Within ML-r²SCAN, 6H-SiC (0001) contacted by PdCu3 is found to have an interface energy of 1.30 J/m².